# Surrogate-model predictions (not calculations)

hexagonal BaWN2(10-11) slab in P63/mmc by ML-r²SCAN → surface energy per unit area 0.55 J/m2
tetragonal AgInCl4 in P-42c by ML-r2SCAN+rVV10 → valence-band hole effective mass 4.4 mₑ
NiGe/AlN(0001) interface by ML-r²SCAN → energy per unit interface area 2.17 J/m2
MgSe/In0.1875Al0.4375Ga0.375Sb on InAs0.75P0.25(110) by ML-HSE06 + SOC (remark: this method failed a lab check) → conduction-band offset (second layer minus the first layer) 0.11 eV
monoclinic K3LiFe2O8 in C2/c by ML-r²SCAN → predicted Eg 1.93 eV
amorphous ZnTiYOxNy (Zn:Ti:Y = 46:28:26, O:N = 94:6) by an ML model of a learned potential → specific mass 4.67 g cm⁻³
tetragonal NpMn2Ge2(116) slab in I4/mmm by ML-r²SCAN → WF 3.78 eV
amorphous Si69Sr31 oxynitride with 65% N by ML-r2SCAN+rVV10 (remark: a learned potential made the glass) → formation energy per atom -1.87 eV atom⁻¹
triclinic Na2Ir(OH)6(010) slab in P-1 by ML-r²SCAN → valence band maximum below the vacuum level 3.49 eV
monoclinic In8As4S9 in Cc by ML-G0W0 with spin-orbit coupling → predicted Eg 1.54 eV
cubic Y3Al3Co4Au4 in Im-3m by ML-r2SCAN+rVV10 → bulk elastic modulus 114 GPa
tetragonal Hf9YAl2 in P4/mmm by ML-r²SCAN → ΔHf -0.12 eV atom⁻¹